Surrogate-model predictions for real and hypothetical materials.

Q: What does ML-DFT (r2SCAN) give for BrO3TlU (space group #11) (remark: without LO-TO splitting)?
A: The maximum zone-center phonon frequency (no LO-TO splitting) is 769 1/cm.

Q: What does ML-r2SCAN+rVV10 give for the (100) surface of Fe3CoBi (space group P21/m)?
A: The surface energy γ is 0.92 J/m^2.

Task: estimate the ML-DFT (r2SCAN) result for the (112) surface of KBiN3 (space group P21/c).
Answer: surface energy γ 0.17 J/m^2

Task: estimate the ML-DFT (r2SCAN) result for CaCdMg2S6Sr2 (space group #7).
Answer: E_form -1.87 eV atom⁻¹

Task: estimate the ML-DFT (r2SCAN) result for the (001) surface plane of Nb2O7Sr2 (space group #4).
Answer: VBM depth below vacuum 6.17 eV

Q: What does ML-DFT (r2SCAN) give for iron-titanium-boron metallic glass (54 at.% Fe, 13 at.% Ti and 33 at.% B) (remark: a learned potential made the glass)?
A: The density ρ is 6.54 g cm⁻³.

Q: What does ML-r2SCAN+rVV10 with HSE06 band edges give for Pd(111) on GaPO4(01−12) (berlinite structure)?
A: The n-type Schottky barrier height is 2.86 eV.

Q: What does ML-hybrid DFT (HSE06) give for F_Se in AsSe2 (space group #5) (remark: further charges may be stable)?
A: The donor level (+1/0) above Ev is 1.01 eV.

Task: estimate the ML-HSE06 + SOC result for the InxAl1−xN (x = 0.375)/AlxGa1−xN (x = 0.9375) interface, strained to AlN (0001) (remark: this method failed a lab check).
Answer: Ev(In0.375Al0.625N) - Ev(Al0.9375Ga0.0625N) 0.90 eV

Q: What does ML-DFT (r2SCAN) give for the interface between AlW and a-HfSiO4 (remark: a learned potential made the glass; this method failed a lab check)?
A: The effective work function is 3.99 eV.

Task: estimate the ML-DFT (r2SCAN) result for a V/CdSe(000-1) stack.
Answer: interface energy E_int -0.03 J/m^2

Q: What does ML-r2SCAN+rVV10 give for a-Si32.7Al6.7O30.9N29.7 (remark: a learned potential made the glass)?
A: The elastic modulus (E) is 167 GPa.

Task: estimate the ML-DFT (r2SCAN) result for amorphous niobium-nitrogen-hydrogen (50 at.% Nb, 36 at.% N and 14 at.% H, mass density 2.595 g cm⁻³) (remark: a learned potential made the glass).
Answer: total dielectric constant (electronic + ionic) 16.5

Q: What does ML-r2SCAN+rVV10 give for amorphous gallium-silicon-antimony-selenium (19 at.% Ga, 6 at.% Si, 20 at.% Sb and 55 at.% Se) (remark: a learned potential made the glass)?
A: The density ρ is 4.80 g cm⁻³.

Q: What does ML-hybrid DFT (HSE06) give for Si_Cd in As2CdSi (space group #122) (remark: further charges may be stable)?
A: The donor level (+1/0) above Ev is 1.01 eV.

Task: estimate the ML-hybrid DFT (HSE06) result for C11H16O2S5 (space group #4).
Answer: predicted band gap Eg 3.44 eV

Q: What does ML-r2SCAN+rVV10 give for C20H20N2O8Cr (space group P-1)?
A: The E_form is -0.36 eV atom⁻¹.

Task: estimate the ML-DFT (r2SCAN) result for a neutral Se vacancy in Na2Ti5Se8 (space group C2/m) (Se-rich).
Answer: formation enthalpy 3.58 eV

Task: estimate the ML-DFT (r2SCAN) result for the (101) surface plane of Li4NbO6Rh (space group #5) (from the bulk band edges).
Answer: VBM depth below vacuum 5.04 eV

Q: What does ML-optB86b-vdW give for B12O25Zn8 (space group #38)?
A: The E_form is -2.20 eV atom⁻¹.

Task: estimate the ML-r2SCAN+rVV10 result for the (001) surface plane of AlTa2Te (space group #129).
Answer: work function Φ 4.21 eV

Q: What does ML-DFT (r2SCAN) give for Bi4O12Sn3 (space group #1)?
A: The static εr is 37.7.

Q: What does ML-r2SCAN+rVV10 give for C28H16Ag2FeN12 (space group #2)?
A: The hole effective mass mp* is 9.1 mₑ.

Q: What does ML-DFT (r2SCAN) give for F6LiTiTl (space group #149)?
A: The hole effective mass mp* is 1.28 mₑ.